Estimated by a model fitted to DFT

With ML-HSE06, we obtain for Mg at a site normally held by Zr and O at an interstitial site side by side in monoclinic ZrO2 a pair binding energy (Mg_Zr(0) + O_i(+1) → Mg_Zr–O_i(+1)) of 1.31 eV.
With surrogate HSE06, we obtain for Al on Ce's site next to Si on Ce's site in fluorite CeO2 (remark: shallow levels aren't counted) a thermodynamic charge transition level (+1/0) from the valence band of 1.03 eV.
Calculations on the nearest-neighbour configuration of Nb occupying one Al site and a single Li interstitial in corundum (Al2O3) with estimated HSE06 yield an energy lowering upon pairing, Nb_Al(+2) + Li_i(+1) → Nb_Al–Li_i(+3) of -0.71 eV.
With ML-estimated HSE06, we obtain for As at an In site next to an As atom occupying an In site in zinc-blende InP a binding energy (positive if they attract) (As_In(0) + As_In(0) → As_In–As_In(0)) of 0.36 eV.
With ML-r2SCAN, we obtain for the Cu interstitial with charge +2 in GaN (wurtzite) a kinetic barrier to long-range diffusion of 0.89 eV.
With surrogate HSE06, we obtain for P in place of one Al atom next to Si on the Al site in 2H-AlN a binding energy of the +1 complex of 0.39 eV.
Calculations on the nearest-neighbour pair of one Nb atom in place of a host Hf atom and Mn at a site normally held by Si in zircon-type HfSiO4 with ML-HSE06 (remark: shallow levels aren't counted) yield a +3/+2 level relative to the VBM of 0.27 eV.
Calculations on the N-on-F substitution and a single Li interstitial on neighbouring sites in fluorite CaF2 with estimated HSE06 yield a reaction energy gain for N_F(+2) + Li_i(+1) → N_F–Li_i(+3) of -0.75 eV.
With estimated HSE06, we obtain for the Sn_O-Sr_Sn complex in rutile SnO2 [P42/mnm] (remark: shallow levels aren't counted) a +2/0 level, VBM-referenced of 2.26 eV.
With ML-predicted HSE06, we obtain for the 1NN complex of a vacant Si site with one O atom in place of a host Ge atom in SiGe, ordered as zinc blende (the real alloy is random) an association energy for O_Ge(0) + v_Si(-2) → O_Ge–v_Si(-2) of 2.51 eV.
With ML-predicted HSE06, we obtain for substitutional Mg on the Si sublattice paired with Zn on the Si site in silicon a binding energy in the neutral charge state of 1.91 eV.
Calculations on tungsten substituting for hafnium paired with an extra, interstitial copper atom in monoclinic HfO2 with estimated HSE06 yield a binding energy (attraction positive) for W_Hf(0) + Cu_i(-1) → W_Hf–Cu_i(-1) of 0.8 eV.
With ML-estimated HSE06, we obtain for Be at a site normally held by Ga next to a single Cu interstitial in beta-Ga2O3 a pair binding energy for a Fermi level at the host's own trapped hole's level of 0.69 eV.
Calculations on a nearest-neighbor pair of an extra, interstitial oxygen atom and calcium at a zinc site in InGaZnO4 [P2/m] (an ordered alloy) with ML-estimated HSE06 yield a binding energy for E_F pinned at mid-gap of 0.23 eV.
Calculations on an iron atom at an interstitial site next to a N_i interstitial in bulk 2H-MoS2 with ML-predicted HSE06 yield a binding energy (positive if they attract) (Fe_i(+1) + N_i(0) → Fe_i–N_i(+1)) of 1.35 eV.
With surrogate HSE06, we obtain for a complex of substitutional magnesium on the hafnium sublattice and a P_O substitution in HfZrO4 [Pc] (an ordered alloy) a binding energy for Mg_Hf(-2) + P_O(-1) → Mg_Hf–P_O(-3) of -0.29 eV.
With ML-HSE06, we obtain for Ga on Mg's site next to Nb on Mg's site in rock-salt MgO (remark: shallow levels aren't counted) a +1/0 level below the conduction band minimum of 1.26 eV.
With ML-estimated HSE06, we obtain for Ge on Si's site next to Mg on Si's site in 3C-SiC a binding energy (Fermi level at the valence band's top) of -0.11 eV.
Calculations on In on Si's site next to a vacancy of Si in β-Si3N4 with estimated HSE06 (remark: shallow levels aren't counted) yield an energy of the -4/-5 transition above the valence band top of 3.89 eV.
With ML-predicted HSE06, we obtain for Ti at a site normally held by Al in the first coordination shell of F occupying one O site in rhombohedral LaAlO3 [R-3c] (remark: shallow levels aren't counted) a +2/+1 charge-state transition energy above the VBM of 3.78 eV.
With ML-predicted HSE06, we obtain for the Al_Zr-Hf_Zr pair in zircon (ZrSiO4) a binding energy (positive if they attract) (Fermi level at the valence band's top) of -0.04 eV.
With estimated HSE06, we obtain for Cr on C's site next to interstitial C in C [Fd-3m] (remark: shallow levels aren't counted) a E(-1/-2) − E_VBM of 5.12 eV.
Calculations on a complex of B occupying one Y site and Si on the O sublattice at nearest-neighbour separation in cubic Y2O3 [Ia-3] with estimated HSE06 (remark: shallow levels aren't counted) yield a transition level above valence band (0/-1) of 3.68 eV.
Calculations on the interstitial Sn atom [+2] in Si2N2O [Cmc21] (orthorhombic) with ML-estimated r2SCAN yield a migration barrier of 1.09 eV.